# Properties predicted by machine learning (not simulated directly)

orthorhombic CuBSeS [Pna2₁], N(S) | ML-hybrid DFT (HSE06) (remark: further charges may be stable) | (-1/0) thermodynamic transition level above the valence band edge 0.10 eV
AuAlS3 [Cc], Al vacancy | ML-r²SCAN+rVV10 with HSE06 band edges (remark: further charges may be stable) | (-1/0) thermodynamic transition level above the valence band edge 0.87 eV
orthorhombic CaMgGe [Pnma], V(Mg) | ML-r²SCAN with HSE06 band edges (remark: further charges may be stable) | (-1/0) thermodynamic transition level above the valence band edge 0.00 eV
FrScMo2O8 [P-3m1], interstitial O | ML-hybrid DFT (HSE06) (remark: further charges may be stable) | (-1/0) thermodynamic transition level above the valence band edge 3.42 eV